Machine-learning estimates (not calculations).

CrNiTe6Ir4S6 (R-3m)
functional: ML-r²SCAN
cohesive energy with spin-orbit coupling: 3.91 eV/atom

Cu2Ti2Fe2La3CaN6 (P4mm)
functional: ML-r²SCAN
magnetisation: 0.014 T

ScSnSbO6 (P42/mmc)
functional: ML-HSE06
birefringence: 0.096

Tl2UINa5 (Cm)
functional: ML-r2SCAN+U shifted to the HSE06 gap
refractive index at long wavelengths: 3.41

AgGaZnTm2S5O (P-1)
functional: ML-r²SCAN
electronic polarisability: 31.6 Å³ per formula unit

CdCs3Ge2Br9 (P-3m1)
functional: ML-r2SCAN+rVV10
electron mass (along c): 0.30 m_e

Al2InIrO8 (aluminum indium iridium oxide) (Cmmm)
functional: ML-r²SCAN
Curie Weiss temperature: -39 K

NaAsS2 (P21/c)
functional: ML-r2SCAN shifted to the HSE06 gap
estimated onset above band gap: 0.172 eV